Machine-learning estimates for materials that may not exist (not first-principles results):

[ML-DFT (r2SCAN)] Al3V3P2(11-20) surface (space group R32, no. 155): specific surface energy = 1.73 J m-2